Source of all values: a machine-learned model estimating the named method's output, not calculations or measurements. Some random noise has been added.

Note on SiGe with Co occupying one Ge site sitting right next to the Li interstitial (remark: all defects neutral): defect-pair binding energy with ML-predicted HSE06 is 1.26 eV.
For a complex of one vacancy and three Si on adjoining lattice sites in Ge after capturing an extra vanadium atom between lattice sites, the interstitial detachment energy (cost of moving the added interstitial far from the cluster, all species neutral) at the ML-predicted HSE06 level of theory is 3.86 eV.
With ML-predicted HSE06, the binding energy for a defect pair in SiGe, ordered as zinc blende (the real alloy is random) with an extra N atom between lattice sites next to Se on the Si sublattice (remark: all defects neutral) is about 1.1 eV.
The ML-predicted HSE06 result for the total binding energy of a complex of one vacancy and one Sb and one Sn on adjoining lattice sites in silicon (remark: all defects neutral) is 2.5 eV.
